Surrogate-model predictions

ML-predicted HSE06 predicts that the Al_Si–N_i complex in 4H-silicon carbide (#186) (remark: shallow levels aren't counted) has a (2+/+) double donor level below the conduction band of 2.99 eV.
estimated HSE06 predicts that the Cl_Ge–Ga_Ge complex in α-germanium (remark: shallow levels aren't counted) has a (2+/+) double donor level below the conduction band of 0.4 eV.
surrogate HSE06 gives the Li_Hf–Zn_Zr complex in ordered Hf0.5Zr0.5O2 (#7) (ordered alloy phase) (remark: shallow levels aren't counted) a (2−/3−) triple acceptor level below the conduction band of 3.81 eV.
surrogate HSE06 predicts that B on Si's site next to Sr on Si's site in α-quartz SiO2 (P3221) (remark: shallow levels aren't counted) has a (2+/+) double donor level below the conduction band of 7.63 eV.
ML-predicted HSE06 gives the C_Ga–N_O complex in β-gallia (#12) (remark: shallow levels aren't counted) a donor ionization energy (+/0) of 2.32 eV.